## Ba2Sr6IrPt in Fm-3m, No. 225
ML-r2SCAN results
rigidity modulus: 12.7 GPa